Properties predicted by machine learning for possibly hypothetical materials (not simulated directly)

Q: What does ML-r²SCAN+U give for NiO4Sr3 [I4/mmm] (300 K)?
A: The κL (isotopically pure) is 6.2 W/m-K.

Q: What does ML-DFT (r2SCAN) give for Co5Fe3Ir14Rh [Pmm2]?
A: The estimated bandgap is 0.00 eV.

Task: estimate the ML-DFT (r2SCAN) result for PdTe on SiGe(001).
Answer: interfacial energy 0.46 J/m^2

Task: estimate the ML-r²SCAN+rVV10 result for a neutral S vacancy in ErAgS2 [P-421m] (S-rich).
Answer: formation energy E_f 3.09 eV

Task: estimate the ML-DFT (r2SCAN) result for FeGaZr(001) surface [P4/mmm].
Answer: γ_surf 1.65 J/m^2

Q: What does ML-RPBE give for Ta2W(0001) surface [P-3m1]?
A: The adsorption energy of atomic carbon at the GGA-RPBE level is 0.70 eV.

Task: estimate the ML-DFT (r2SCAN) result for B2CrZr2 [P4/mbm].
Answer: bulk resistivity at room temperature 43.5 micro-ohm cm

Q: What does ML-DFT (r2SCAN) give for the VGe2–AlGaN2 (0001) interface?
A: The interfacial energy is 1.79 J/m^2.

Q: What does ML-r²SCAN on a learned potential's paths give for lithium vacancy hopping in Li3TaO4 (lithium orthotantalate) [I-43m] (ion charge: 1, path: the easiest)?
A: The Em is 0.52 eV.

Q: What does ML-DFT-PBEsol give for BaMgPdY3 [P3m1]?
A: The shear modulus is 15.4 GPa.

Q: What does ML-DFT (r2SCAN) give for melt-quenched amorphous Al26.4Hf6.8Ba6.8La2.6O44.8N12.6 (remark: a learned potential made the glass)?
A: The DC dielectric constant is 12.5.

Q: What does ML-r²SCAN, with HSE06's ε∞ give for Ca3Cr2O7 [Cmc2_1]?
A: The εs is 27.3.

Q: What does ML-DFT (r2SCAN) give for K2Co2Rh2Se3O3 [Cm]?
A: The hole effective mass is 2.49 m0.

Task: estimate the ML-r²SCAN+rVV10 result for Pm-3m LaCd(110) on R-3m Tl2O(0001) (remark: this method failed a lab check).
Answer: work of interfacial separation 0.90 J/m^2

Q: What does ML-DFT (r2SCAN) give for amorphous C50Si26Na24 oxide (remark: a learned potential made the glass)?
A: The DC dielectric constant is 5.17.

Q: What does ML-DFT (r2SCAN) give for the Y2In–ZnTe (110) interface?
A: The interfacial energy is -1.16 J/m^2.